# Output of a DFT surrogate for known or invented materials (not calculations)

amorphous SiO$_{2}$/HfO$_{2}$ with a mixed-oxide dipole layer (50% Lu, 50% W, 10.9×10¹⁴ cations/cm²) / ML-DFT (r2SCAN) (remark: a learned potential made the glass; this method failed a lab check; the HfO2 is largely crystalline) / change in threshold voltage -0.099 V
(B,In)O$_{x}$-inserted amorphous SiO$_{2}$/HfO$_{2}$ (inserted cations: 75% B, 25% In) / ML-DFT (r2SCAN) (remark: a learned potential made the glass; this method failed a lab check; the HfO2 is largely crystalline) / change in threshold voltage -0.127 V
amorphous SiO2/HfO2 with an oxide layer of 50% Li and 50% Mo / ML-DFT (r2SCAN) (remark: a learned potential made the glass; this method failed a lab check; the HfO2 is largely crystalline) / change in threshold voltage -0.761 V
amorphous SiO2/HfO2 with an oxide layer of 50% Pd and 50% Sc / ML-DFT (r2SCAN) (remark: a learned potential made the glass; this method failed a lab check; the HfO2 is largely crystalline) / change in threshold voltage -0.343 V